Values estimated by a neural network (not simulated directly):

C14H12I2O5 in P-1; ML-r²SCAN+rVV10 shifted to the HSE06 gap; photovoltaic efficiency limit of a 0.5 μm film from direct optical transitions: 0.8 %